A fitted model's guesses for known or invented materials.

crystal & symmetry & method & r²SCAN orientation-averaged coefficient of linear thermal expansion at 300 K [ppm/°C] \\
\hline
CdErS$_{2}$Te & F-43m, no. 216 & ML-r2SCAN+rVV10, quasi-harmonic to first order & 7.3 \\
Cu$_{3}$Ge$_{2}$Zn$_{5}$ & Pm-3m, no. 221 & ML-r2SCAN, quasi-harmonic to first order & 22.8 \\
Mn$_{2}$N$_{4}$TaW & Imm2, no. 44 & ML-r2SCAN, quasi-harmonic to first order & 5.6 \\
Mg13In4Sn2Ir3 & C2/m & ML-r2SCAN, quasi-harmonic to first order & 15.2 \\